## Mo with Sb in solid solution (800 K)
ML-DFT (r2SCAN) results
Gibbs free energy of grain boundary segregation: -1.09 eV

## Co with O in solid solution (700 K)
ML-DFT (r2SCAN) results
Gibbs free energy of grain boundary segregation: -1.01 eV

## Ag with Li in solid solution (900 K)
ML-DFT (r2SCAN) results
Gibbs free energy of grain boundary segregation: -0.08 eV

## W with Ba in solid solution (900 K)
ML-DFT (r2SCAN) results
Gibbs free energy of grain boundary segregation: -3.05 eV